# Predictions of a model fitted to DFT for real and hypothetical materials

Li2HgGeO4 (I-42m) by ML-r2SCAN+rVV10 and HSE06 -> static permittivity 11
tetragonal LaO$_8$Sb$_2$Y (I-4, #82) by ML-r2SCAN and HSE06 -> static permittivity 16
GaZr2(PO4)3 (R-3c) by ML-DFT-r2SCAN -> static permittivity 19
NH4BPO4F (P213) by ML-DFT-r2SCAN -> static permittivity 4.9
cubic lanthanum scandium oxide (La$_3$Sc$_5$O$_{12}$) (Ia-3d, #230) by ML-r2SCANh -> static permittivity 17
monoclinic AsSbSe$_3$ (C2/m, #12) by ML-r2SCAN and r2SCAN+rVV10 -> static permittivity 71
monoclinic BaGe$_7$N$_{10}$ (Pc, #7) by ML-DFT-r2SCAN -> static permittivity 15
orthorhombic scandium manganese platinum oxide (Sc$_4$MnPtO$_{10}$) (Cmcm, #63) by ML-r2SCAN+U and HSE06 -> static permittivity 20
tetragonal MnO$_6$SbV (P4$_2$nm, #102) by ML-r2SCAN+U and HSE06 -> static permittivity 22
monoclinic S$_3$Si (Cm, #8) by ML-r2SCAN and r2SCAN+rVV10 -> static permittivity 5.3
K2SiTeO6 (R3) by ML-r2SCAN and r2SCAN+rVV10 -> static permittivity 7
cubic barium calcium gold antimonide (BaCaAuSb) (F-43m, #216) by ML-r2SCAN and r2SCAN+rVV10 -> static permittivity 34
cubic Cs$_4$GeSe$_4$ (P-43n, #218) by ML-r2SCAN+rVV10 -> static permittivity 7
hexagonal LuN$_7$Si$_4$Sr (P6$_3$mc, #186) by ML-r2SCAN and HSE06 -> static permittivity 13
monoclinic rubidium mercury chloride (Rb$_2$HgCl$_4$) (P2$_1$/c, #14) by ML-r2SCAN+U+rVV10 and HSE06 -> static permittivity 7
tetragonal sodium copper vanadium selenide (NaCu$_2$VSe$_4$) (P-42m, #111) by ML-DFT-r2SCAN -> static permittivity 7
Na5AlO4 (Pbca) by ML-r2SCAN0 -> static permittivity 6.3
monoclinic AgIrO$_{12}$Pb$_2$S$_2$Sn (C2/c, #15) by ML-r2SCAN and HSE06 -> static permittivity 19
orthorhombic potassium hafnium arsenide (K$_2$HfAs$_2$) (Ibam, #72) by ML-r2SCAN+rVV10 -> static permittivity 11
tetragonal In$_2$PRbSe$_2$ (I-4m2, #119) by ML-r2SCAN and r2SCAN+rVV10 -> static permittivity 11
monoclinic Ca$_6$Ga$_3$O$_6$S$_{18}$Sc$_3$W$_4$ (P2$_1$/c, #14) by ML-r2SCAN+U and HSE06 -> static permittivity 13
cubic titanium niobium oxide (TiNb$_2$O$_7$) (Pa-3, #205) by ML-r2SCAN+U+rVV10 -> static permittivity 34
In2Al3N5 (P63/mmc) by ML-DFT-r2SCAN -> static permittivity 11
tetragonal Mg$_3$Ni$_5$O$_{36}$P$_6$Ti$_6$ (I-4m2, #119) by ML-r2SCAN+U -> static permittivity 15